Predictions of a model fitted to DFT

- amorphous Ta93Nb7 oxide: ML-r²SCAN with HSE06's shift (remark: a learned potential made the glass; this method failed a lab check) estimated Tauc bandgap Eg 4.56 eV
- monolayer MoS2 on Cu(110): ML-r²SCAN+rVV10 unrelaxed interfacial cleavage energy 1.13 J/m^2